# Values estimated by a neural network

ML-r2SCAN+rVV10 run on non-crystalline SiLaOxNy (Si:La = 94:6, O:N = 61:39) (remark: a learned potential made the glass) finished: elastic modulus = 130 GPa
ML-r2SCAN run on monoclinic Ag4CdZr2S7 (Cc, No. 9) finished: high-frequency dielectric constant = 8.3
ML-r2SCAN with HSE06 band edges run on Ga4SiO8 (C2/m), Mn on Ga's site, in the growth that favours it most (remark: further charges may be stable) finished: formation energy with the Fermi level at midgap = 0.68 eV
ML-r2SCAN+rVV10 run on hexagonal MnSb (10-10)/cubic Si (110) junction, coincidence cell 4 (remark: this method failed a lab check) finished: ideal work of separation (W_sep) = 1.74 J m-2
ML-r2SCAN+rVV10 with HSE06 band edges run on film of triclinic HfZrO4 (001) [baddeleyite (001)] on cubic MgAl2O4 (110) finished: hole barrier from the film into the substrate = 0.27 eV
ML-PBEsol run on trigonal Ti2Al2Re2BiO12 (P3m1, No. 156) finished: electrical resistivity at 300 K = 87 micro-ohm cm
ML-r2SCAN with hybrid band edges run on a-Y0.7Ta0.3O1.09Sc0.27/Si stack (remark: a learned potential made the glass; this method failed a lab check) finished: CBO (barrier for electrons) = 1.40 eV
ML-HSE06 run on monoclinic Gd2YGaO6 (P21/c, No. 14) finished: static εr = 23.6
ML-r2SCAN run on rhombohedral potassium bismuthate (R-3, No. 148) finished: ion-clamped dielectric constant (r²SCAN) = 3.72
ML-r2SCAN+rVV10 run on Sn (100)/PdSe2 monolayer contact finished: unrelaxed interfacial cleavage energy = 0.55 J m-2
ML-r2SCAN+rVV10 run on rhombohedral Zn3InAlSe6 (R3, No. 146) finished: bulk modulus B0 = 46.2 GPa
ML-HSE06 run on monoclinic Sr2Zr3O8 (C2/m, No. 12), Al_Zr (remark: further charges may be stable) finished: acceptor ionization energy (0/-1) = 1.23 eV